# Predictions of a model fitted to DFT for real and hypothetical materials (not simulated directly)

According to ML-r2SCAN meta-GGA, ordered Na0.5Li1.5HfN2 (P3m1) has a mean electron effective mass of 0.8 electron masses.

At the ML-r2SCAN+rVV10 level, LiMgScTe3 (P6322) shows a mean electron effective mass of 0.8 electron masses.

According to ML-r2SCAN+rVV10, C14H16CdLa2O6 (P21/c) has a mean electron effective mass of 6 electron masses.

At the ML-r2SCAN meta-GGA level, BaCaMnS3 (Pnma) shows a mean electron effective mass of 0.7 electron masses.

At the ML-r2SCAN meta-GGA level, Ce2V12H3O38 (P-1) shows a mean electron effective mass of 27 electron masses.

According to ML-r2SCAN meta-GGA, CdNdCuO2(BO3) (P4bm) has a mean electron effective mass of 1.1 electron masses.

According to ML-HSE06 with spin-orbit coupling where it matters, over all directions, Ca2Nb2O7 (C2/m) has a mean electron effective mass of 3 electron masses.

According to ML-r2SCAN meta-GGA, KCrTiS3 (P21/m) has a mean electron effective mass of 2.2 electron masses.

According to ML-r2SCAN meta-GGA, HoBW2O8 (C2/c) has a mean electron effective mass of 4 electron masses.

According to ML-r2SCAN+rVV10, Ba3InAs3 (Cmce) has a mean electron effective mass of 0.6 electron masses.

According to ML-r2SCAN+rVV10, NaTl3Pu2S6 (C2/m) has a mean electron effective mass of 11 electron masses.

At the ML-r2SCAN+rVV10 level, Y2ThO4ClF (P-3m1) shows a mean electron effective mass of 1.4 electron masses.

According to ML-r2SCAN+rVV10, AuBiSe (Pca21) has a mean electron effective mass of 0.3 electron masses.

At the ML-HSE06 with spin-orbit coupling where it matters level, Sc2Al5RhO12 (P-1) (carriers: electrons) shows a mean electron effective mass of 3 electron masses.

At the ML-r2SCAN meta-GGA level, Ba3MgTiWO9 (P63mc) shows a mean electron effective mass of 2.0 electron masses.

At the ML-r2SCAN meta-GGA level, Na2Pt(SeO3)2 (C2/m) shows a mean electron effective mass of 1.4 electron masses.

At the ML-r2SCAN+U level, Li3VBr6 (P31m) shows a mean electron effective mass of 10 electron masses.

At the ML-r2SCAN, without spin-orbit coupling, over all directions level, ordered In0.5Al0.5S (R-3m) shows a mean electron effective mass of 0.3 electron masses.

According to ML-r2SCAN meta-GGA, Na2LiP7 (P-1) has a mean electron effective mass of 1.1 electron masses.

At the ML-r2SCAN+rVV10 level, C6H8N10O10 (P-1) shows a mean electron effective mass of 11 electron masses.

According to ML-r2SCAN+rVV10, BaCHF2 (P-3) has a mean electron effective mass of 1.5 electron masses.

According to ML-r2SCAN+rVV10, K2ThGe4Te6Se3 (Pmn21) has a mean electron effective mass of 0.6 electron masses.

According to ML-r2SCAN+rVV10, CdMo(NH3)4O4 (P-1) has a mean electron effective mass of 6 electron masses.

At the ML-r2SCAN+rVV10 level, Li4SnSe4 (P-421c) shows a mean electron effective mass of 0.5 electron masses.

According to ML-r2SCAN meta-GGA, YTiBO5 (C2/c) has a mean electron effective mass of 2.3 electron masses.

According to ML-r2SCAN meta-GGA, PdSnF6 (R-3) has a mean electron effective mass of 13 electron masses.

According to ML-r2SCAN+rVV10, C10H18CdN4O8 (C2/m) has a mean electron effective mass of 7 electron masses.

According to ML-r2SCAN meta-GGA, Y2Zn2O5 (C2/c) has a mean electron effective mass of 0.4 electron masses.

At the ML-r2SCAN meta-GGA level, Ca2Ti2Al3AgO11 (P-3m1) shows a mean electron effective mass of 2.7 electron masses.

According to ML-r2SCAN meta-GGA, K2LaV5O15 (P4/mbm) has a mean electron effective mass of 7 electron masses.

At the ML-r2SCAN+rVV10 level, Ba3Sc2Pt2S4O22 (I4/mmm) shows a mean electron effective mass of 2.3 electron masses.

According to ML-r2SCAN meta-GGA, Ba3LuB9O18 (P63/m) has a mean electron effective mass of 0.6 electron masses.